These calculated values have been blurred a little, so none is exact.

System: Ti on the Al site neighboring H in an interstitial position (Ti$_{Al}$–H$_{i}$) in α-Al$_{2}$O$_{3}$ (No. 167); functional: approximate HSE06 hybrid DFT; trap depth E$_{c}$ − E$_{t}$ (1-/2-): 1.79 eV.
Evaluating the trap depth E$_{c}$ − E$_{t}$ (1-/2-) for Ga on the Si site neighboring Ga on the Si site (Ga$_{Si}$–Ga$_{Si}$) in zinc-blende SiGe (ordered alloy) with approximate HSE06 hybrid DFT gives 1.05 eV.
Q: What is the approximate HSE06 hybrid DFT trap depth E$_{c}$ − E$_{t}$ (2-/3-) for Zr on the La site neighboring an O vacancy (Zr$_{La}$–V$_{O}$) in hexagonal La$_{2}$O$_{3}$? A: about 0.51 eV.
Our approximate HSE06 hybrid DFT estimate of the trap depth E$_{c}$ − E$_{t}$ (0/1-) for B on the Al site neighboring C on the N site (B$_{Al}$–C$_{N}$) in AlN is 4.05 eV.
The trap depth E$_{c}$ − E$_{t}$ (3-/4-) for Li on the Al site neighboring Li on the Al site (Li$_{Al}$–Li$_{Al}$) in AlN (remark: Li_Al–Li_Al(-4) may not be converged; Li_Al–Li_Al can rearrange into a lower defect), according to approximate HSE06 hybrid DFT, is about 2.20 eV.
Within approximate HSE06 hybrid DFT, the trap depth E$_{c}$ − E$_{t}$ (3+/2+) for P on the Si site neighboring a C vacancy (P$_{Si}$–V$_{C}$) in 4H-SiC comes to 2.48 eV.
The approximate HSE06 hybrid DFT functional places the trap depth E$_{c}$ − E$_{t}$ (2+/1+) for a substitutional Mg dopant neighboring H in an interstitial position (Mg$_{C}$–H$_{i}$) in cubic diamond (C) (remark: at or just beyond a band edge in HSE06) at about 5.0 eV.
Modelling F on the O site neighboring a La vacancy (F$_{O}$–V$_{La}$) in rhombohedral LaAlO$_{3}$ with approximate HSE06 hybrid DFT, one finds that the trap depth E$_{c}$ − E$_{t}$ (1+/0) is 5.07 eV.
In the approximate HSE06 hybrid DFT description of a Ca vacancy neighboring a native F interstitial (V$_{Ca}$–F$_{i}$) in α-CaF$_{2}$, the trap depth E$_{c}$ − E$_{t}$ (0/1-) is 7.2 eV.
